Surrogate-model predictions

According to estimated r2SCAN+rVV10, hexagonal MgB2(0001) on top of TiO2(101) [P42/mnm] (remark: this method failed a lab check: work of separation) has a work of separation of 2.27 J/m².
According to estimated r2SCAN+rVV10, body-centered cubic Na(111) on top of monoclinic Gd3BiO3(20-1) (remark: this method failed a lab check: work of separation) has a work of separation of 1.17 J/m².
According to estimated r2SCAN+rVV10, Al(001) bonded to MnP-structured NiGe(210) (remark: this method has passed no lab check, and failed one on pairs that react) has a work of separation of 2.26 J/m².
According to estimated r2SCAN+rVV10, cubic PbSe(100) on top of cubic TiNiSn(110) has a work of separation of 1.5 J/m².
According to estimated r2SCAN+rVV10, cubic Mo3Ga(100) on top of t-ZrO2(001) (remark: this method failed a lab check: work of separation) has a work of separation of 1.92 J/m².
At the estimated r2SCAN+rVV10 level, tetragonal Zr3Ge(100) on top of orthorhombic AlInN2(100) [wurtzite (11-20)] (remark: this method failed a lab check: work of separation) shows a work of separation of 3.8 J/m².
At the estimated r2SCAN+rVV10 level, Immm Na2PtO2(011) on I4/mmm Bi2O2Te(101) shows a work of separation of 0.63 J/m².
At the estimated r2SCAN+rVV10 level, tetragonal NbAs(001) on top of SiO2(100) [P41212] (remark: this method failed a lab check: work of separation) shows a work of separation of 3.26 J/m².